Q: What does ML-r²SCAN give for melt-quenched amorphous B0.58Mg0.42O0.938N0.235 (remark: a learned potential made the glass)?
A: The static relative permittivity is 6.97.

Task: estimate the ML-r²SCAN+rVV10 result for NaYSe2 (R-3m) (at 300 K).
Answer: lattice thermal conductivity κl in the absence of isotopic disorder 4.4 W/m-K

Q: What does ML-r²SCAN+rVV10 give for the (10-13) surface of BaSn2Te9W6Se6 (P-3m1)?
A: The surface formation energy is 0.61 J/m2.

Task: estimate the ML-r²SCAN+rVV10 result for Zr4VSe4 (C2/m).
Answer: shear elastic modulus 52 GPa

Task: estimate the ML-r²SCAN result for N and P on each other's sites in CuAl3PN5 (C2221) (charge: 0).
Answer: energy cost of swapping two nearby atoms 9.36 eV

Task: estimate the ML-r²SCAN with HSE06 band edges result for S incorporated on the F sublattice (SF) in rhombohedral Cs2LiAl3F12 (R-3m, rhombohedral) (remark: further charges may be stable).
Answer: trap level Et − Ev (+/0) 3.58 eV

Task: estimate the ML-r²SCAN+rVV10 with HSE06 band edges result for a Mg vacancy (VMg) in monoclinic AgMg2InS4 (Cm, monoclinic) (remark: further charges may be stable).
Answer: trap level Et − Ev (0/-) 0.52 eV

Task: estimate the ML-r²SCAN+rVV10 result for amorphous Zr88Al12 oxynitride with 50% N (remark: a learned potential made the glass).
Answer: energy of formation from the elements -2.57 eV/atom

Q: What does an ML model of a dielectric-dependent hybrid + spin-orbit coupling give for Ba0.5Sr0.5TiO3/AgTa0.5Sb0.5O3 on GdScO3(001) (remark: this method failed a lab check)?
A: The valence-band edge of Ba0.5Sr0.5TiO3 above that of AgTa0.5Sb0.5O3 is 0.05 eV.

Task: estimate the ML-r²SCAN+rVV10 result for the (010) facet of orthorhombic YCr2C2 (Fddd, orthorhombic).
Answer: surface formation energy 2.19 J/m2

Q: What does ML-r²SCAN+U give for trigonal MnRhIrO6 (P-31c, trigonal)?
A: The free-carrier plasma frequency is 1.44 eV.

Task: estimate the ML-r²SCAN result for a neutral C vacancy (VC) in rhombohedral TaTiC2 (R-3m, rhombohedral) (C-rich regime).
Answer: formation energy 0.66 eV

Q: What does ML-r²SCAN give for orthorhombic Mg4O3Se (Pmn21, orthorhombic) (temperature: 300)?
A: The average LTC at 300 K excluding isotope scattering, from r2SCAN Boltzmann transport calculations is 18.2 W/m-K.

Q: What does ML-r²SCAN+rVV10 give for KErTlSnHgBr9 (P-1)?
A: The hole effective mass is 1.87 m_e.

Task: estimate the ML-r²SCAN result for monoclinic Ra4Hf2Sc7Sn2WN17 (C2/c, monoclinic) (absolute temperature 300 K).
Answer: lattice thermal conductivity κl in the absence of isotopic disorder 4.1 W/m-K

Task: estimate the ML-RPBE result for the (11-22) facet of hexagonal KTlBi (P-6m2, hexagonal).
Answer: surface formation energy 0.08 J/m2